A fitted model's guesses for possibly hypothetical materials (not first-principles results).

ZrAl3(001) on top of rhombohedral Al2O3(0001); ML-r2SCAN+rVV10 (remark: this method failed a lab check); work of separation: 1.55 J/m²
WN(10-10) on top of RbPrO2(10-14) (R-3m); ML-r2SCAN+rVV10 (remark: this method failed a lab check); work of separation: 1.08 J/m²
F-43m CdTe(110) on Fm-3m BaS(100), fit 2; ML-r2SCAN+rVV10 (remark: this method failed a lab check); work of separation: 0.33 J/m²
NaCl(110) on top of Fe3Si(110); ML-r2SCAN+rVV10 (remark: this method failed a lab check); work of separation: 0.67 J/m²
R-3c TeO3(01-12) on I4122 CdAs2(110); ML-r2SCAN+rVV10 (remark: this method failed a lab check); work of separation: 2.15 J/m²
P63/mmc Ti(0001) on Fm-3m Ir2P(111); ML-r2SCAN+rVV10 (remark: this method failed a lab check); work of separation: 5.18 J/m²
Zn2PN3(100) on top of GdScO3(100); ML-r2SCAN+rVV10 (remark: this method failed a lab check); work of separation: 1.73 J/m²
RuO2(100) on top of BaAg5(10-10); ML-r2SCAN+rVV10 (remark: this method failed a lab check); work of separation: 2.04 J/m²
AcOBr(001) on top of Ni3P(110); ML-r2SCAN+rVV10 (remark: this method failed a lab check); work of separation: 0.50 J/m²
Sr2Si(100) on top of monoclinic ZrO2(11-1); ML-r2SCAN+rVV10 (remark: this method failed a lab check); work of separation: 0.80 J/m²
Pd3P2S8(0001) on top of ZrGe(110); ML-r2SCAN+rVV10 (remark: this method failed a lab check); work of separation: 0.94 J/m²
CaS(100) on top of cubic ZnS(100); ML-r2SCAN+rVV10 (remark: this method failed a lab check); work of separation: 0.85 J/m²
Gd3NbO7(010) on top of Si2N2O(110); ML-r2SCAN+rVV10 (remark: this method failed a lab check); work of separation: 1.92 J/m²
P63/mmc Cr2AlC(0001) on I-43d Sc4C3(100); ML-r2SCAN+rVV10 (remark: this method failed a lab check); work of separation: 3.20 J/m²
BaF2(110) on top of WS2(0001); ML-r2SCAN+rVV10 (remark: this method failed a lab check); work of separation: 0.27 J/m²
P42/mnm MoO2(100) on Pnma LaYO3(100); ML-r2SCAN+rVV10 (remark: this method failed a lab check); work of separation: 1.88 J/m²
BP(110) on top of Ho2O2Se(01-11); ML-r2SCAN+rVV10 (remark: this method failed a lab check); work of separation: 0.86 J/m²
YCu5(0001) on top of SrSi6N8(100); ML-r2SCAN+rVV10 (remark: this method failed a lab check); work of separation: 2.52 J/m²
Fm-3m SrO(100) on I-43m Li3NbO4(110); ML-r2SCAN+rVV10 (remark: this method failed a lab check); work of separation: 0.84 J/m²
K3AuO(110) on top of Ba3V2O8(01-15); ML-r2SCAN+rVV10 (remark: this method failed a lab check); work of separation: 0.54 J/m²
Pm-3m ZrRh3(110) on R-3m CaGa2As2(10-14); ML-r2SCAN+rVV10 (remark: this method failed a lab check); work of separation: 2.91 J/m²
rhombohedral BaTiO3(11-20) on top of TcP3(100); ML-r2SCAN+rVV10 (remark: this method failed a lab check); work of separation: 1.16 J/m²
Pnma BaCu2S2(001) on P-3m1 HfS2(0001); ML-r2SCAN+rVV10 (remark: this method failed a lab check); work of separation: 0.63 J/m²
MgTi2O5(001) on top of SnSb2Te4(0001); ML-r2SCAN+rVV10 (remark: this method failed a lab check); work of separation: 0.31 J/m²